Machine-learning estimates, not calculations

Calculations on lithium incorporated on the hafnium sublattice paired with iodine incorporated on the oxygen sublattice in HfO2 in Pca21, orthorhombic with ML-HSE (remark: shallow levels aren't counted) yield an Ec − ε(4+/3+) of 5.2 eV.
With ML-predicted HSE, we obtain for antimony incorporated on the aluminum sublattice paired with germanium incorporated on the aluminum sublattice in wurtzite AlN in P63mc, hexagonal an Eb for EF at the VBM (energy released on pairing) of -1.07 eV.
Calculations on Ni(i) migration in zinc-blende InP (charge state +2) with estimated r²SCAN yield a migration barrier of 0.81 eV.
With ML-estimated HSE, we obtain for lanthanum incorporated on the magnesium sublattice paired with fluorine incorporated on the oxygen sublattice in MgO in Fm-3m, cubic an Eb for F(O)^• + La(Mg)^• -> (F(O)-La(Mg))^•• (energy released on pairing) of -0.48 eV.
With estimated HSE, we obtain for an interstitial copper atom paired with zinc incorporated on the zirconium sublattice in ZrHfO4 in Pc, monoclinic (an ordered alloy) (remark: shallow levels aren't counted) an Ec − ε(+/0) of 4.5 eV.
Calculations on Br(i) migration in tetragonal SnO (charge state +3) with surrogate r²SCAN yield a migration barrier of 1.08 eV.
With ML-predicted HSE, we obtain for substitutional gold paired with substitutional gold in diamond cubic Si (remark: shallow levels aren't counted) an ε(-/2-) − Ev of 0.98 eV.
With estimated HSE, we obtain for N on O's site next to Na on Si's site in alpha-quartz SiO2 in P3221 an Eb for N(O)^× + Na(Si)′ -> (N(O)-Na(Si))′ (energy released on pairing) of 2.8 eV.
Calculations on a vacancy on the antimony sublattice paired with scandium incorporated on the gallium sublattice in GaSb-I with estimated HSE (remark: shallow levels aren't counted) yield an ε(+/-) − Ev of 0.32 eV.
Calculations on As on Ti's site next to Cu on Ti's site in rutile TiO2 in P42/mnm with ML-estimated HSE (remark: shallow levels aren't counted) yield an ε(0/-) − Ev of 1.21 eV.
Calculations on Hf migration by the vacancy mechanism in NiSi2 in Fm-3m (fluorite-type, on Si's site, paired with a vacancy of Si) with estimated r²SCAN yield a migration barrier of 1.92 eV.
Calculations on rhenium incorporated on the zinc sublattice paired with boron incorporated on the zinc sublattice in B4 ZnO with ML-estimated HSE yield an Eb for B(Zn)^• + Re(Zn)^•• -> (B(Zn)-Re(Zn))^••• (energy released on pairing) of -0.58 eV.
Calculations on an interstitial copper atom paired with a zirconium-on-oxygen antisite in monoclinic ZrO2 with ML-predicted HSE (remark: shallow levels aren't counted) yield an ε(8+/7+) − Ev of 1.13 eV.
Calculations on nitrogen incorporated on the oxygen sublattice paired with carbon incorporated on the oxygen sublattice in cassiterite (SnO2) with ML-predicted HSE yield an Eb for C(O)^••• + N(O)^× -> (C(O)-N(O))^••• (energy released on pairing) of 3.64 eV.
With ML-estimated HSE, we obtain for a silicon-on-nitrogen antisite paired with lanthanum incorporated on the silicon sublattice in β-Si3N4 (remark: shallow levels aren't counted) an ε(+/0) − Ev of 2.23 eV.
With surrogate HSE, we obtain for an interstitial carbon atom paired with fluorine incorporated on the oxygen sublattice in alpha-Al2O3 in R-3c, rhombohedral (remark: shallow levels aren't counted) an ε(0/-) − Ev of 4.84 eV.
With ML-estimated r²SCAN, we obtain for vacancy-assisted diffusion of substitutional Au on N sites in WC-type TaN a migration barrier of 4.9 eV.
With estimated HSE, we obtain for O on S's site next to interstitial S in 2H-MoS2 in P63/mmc (remark: shallow levels aren't counted) an ε(+/0) − Ev of 0.26 eV.
Calculations on W(i) migration in cuprite Cu2O (charge state +1) with estimated r²SCAN yield a migration barrier of 0.89 eV.
With surrogate HSE, we obtain for an interstitial iron atom paired with rhenium incorporated on the tungsten sublattice in 2H-WS2 (remark: shallow levels aren't counted) an ε(+/0) − Ev of 1.23 eV.
With ML-r²SCAN, we obtain for Lu(i) migration in rutile GeO2 (charge state +3) a migration barrier of 1.39 eV.
With ML-estimated HSE, we obtain for Li on B's site next to interstitial C in h-BN in P63/mmc (remark: shallow levels aren't counted) an Ec − ε(+/0) of 3.74 eV.
Calculations on magnesium incorporated on the hafnium sublattice paired with gallium incorporated on the silicon sublattice in zircon-type HfSiO4 with surrogate HSE (remark: shallow levels aren't counted) yield an ε(-/2-) − Ev of 1.4 eV.
Calculations on an interstitial copper atom paired with hafnium incorporated on the gallium sublattice in α-GaN with ML-estimated HSE yield an Eb for Hf(Ga)^• + Cu(i)^• -> (Hf(Ga)-Cu(i))^•• (energy released on pairing) of -0.22 eV.